Properties predicted by machine learning for known or invented materials:

Bi4Ir3Ho3 (I-43d, No. 220) was studied in ML-r2SCAN+rVV10, where its phonon contribution to the Helmholtz free energy (T = 100 K) equals 8 meV atom⁻¹. Cu3Tm3Sb4 (I-43d, No. 220) was studied in ML-r2SCAN, of the electrons alone, at long wavelengths, where its birefringence equals 0.00.